Machine-learning estimates, not calculations

At the ML-HSE06 hybrid DFT level, Cd on Ge's site next to Ga on Ge's site in α-quartz GeO2 in P3121 (remark: shallow levels aren't counted) shows a (1−/2−) defect level above the top of the valence band of 2.81 eV.
At the ML-estimated HSE06 hybrid DFT level, Ni at an interstitial site complexed with C at an interstitial site in bixbyite diindium trioxide in Ia$\bar{3}$ shows a binding energy of the complex ((C$_\text{i}$-Ni$_\text{i}$)$^{•}$ formed from C$_\text{i}^{•}$ + Ni$_\text{i}^{×}$, > 0 is attractive) of 0.74 eV.